| crystal | functional | remark | n-type SBH [eV] |
|---|---|---|---|
| 1L BiOBr in contact with ZrTe2 | ML-r2SCAN+rVV10 with HSE06 band edges | this method failed a lab check | 0.1 |